Ca3 Fe3 Hf1 [P-42m] by ML-r2SCAN → E_f 0.2 eV/atom